All values below are estimates from a machine-learned model of what the named method would give, not calculations or measurements. Some random noise has been added.

Result for Sb on the Si sublattice at the interface between TiSb and Si(001) (remark: an idealized interface), ML-r2SCAN level, segregation energy: -1.10 eV.
The predicted segregation energy (minimum dopant energy over interface sites minus its energy within the semiconductor) for substitutional Zn located at the Si(111)/Mg2La (relaxed from COD 2206344) boundary (remark: an idealized interface), using ML-r2SCAN, is about -1.66 eV.
Next is a single S interstitial placed at the TaB2-on-Si(001) interface (remark: an idealized interface), where ML-r2SCAN puts the segregation energy per dopant atom at about -3.1 eV.
For a system consisting of the Al interstitial at the ScPt3 (relaxed from COD 1523300)/Si(111) interface (remark: an idealized interface), the ML-r2SCAN segregation energy (negative when the best interface site is more stable than a site inside the semiconductor) is -3.1 eV.
